Estimated by a model fitted to DFT

compound & theory & remark & work of separation [J m-2] \\
\hline
hexagonal HfB2(11-20) on a monoclinic HfO2(10-1) substrate & ML-estimated r²SCAN+rVV10 & this method failed a lab check: work of separation & 2.94 \\
La(111) on LiNbO3(11−20) (lithium niobate structure) & ML-estimated r²SCAN+rVV10 & this method failed a lab check: a work of adhesion's change between two substrates & 1.9 \\
I-43m Pd16S7(110) on Pmmn Ag3Sn(001) & ML-estimated r²SCAN+rVV10 & - & 2.27 \\
Fm-3m HfC(100) on P63/mmc C(0001) & ML-estimated r²SCAN+rVV10 & - & 0.48 \\
P-6m2 MoP(10-11) on P63/mmc Zn(10-10) & ML-estimated r²SCAN+rVV10 & - & 2.51 \\
body-centered cubic K(110) on a PuBr3-type DyCl3(010) substrate & ML-estimated r²SCAN+rVV10 & this method failed a lab check: work of separation & 0.73 \\
hexagonal MoP(10-11) on a tetragonal Ta2Ni(110) substrate & ML-estimated r²SCAN+rVV10 & - & 5.05 \\
Pnma MoO3(100) on P-3m1 Sm2O2Se(01-11) & ML-estimated r²SCAN+rVV10 & - & 0.77 \\